trigonal AlZn2Rh3 in P-3m1, #164 by ML-r²SCAN → color coordinate L* 76.1
tetragonal BePd5Sc2B2 in P4/mbm, #127 by ML-r²SCAN → color coordinate L* 76.1
monoclinic Sn2Ti2Ba3 in C2/m, #12 by ML-r²SCAN → color coordinate L* 71.8
orthorhombic AlMg2Sc in Pmmm, #47 by ML-r²SCAN → color coordinate L* 80.6
monoclinic Hf6C5 in C2/m, #12 by ML-r²SCAN → color coordinate L* 71.6
tetragonal CuNi3Sr2N4 in P-4m2, #115 by ML-r²SCAN → color coordinate L* 66.3
monoclinic BiY6Sb2P3 in C2/m, #12 by ML-r²SCAN+rVV10 → color coordinate L* 66.4
tetragonal V2ZrY4As3 in P4/nmm, #129 by ML-r²SCAN → color coordinate L* 71.2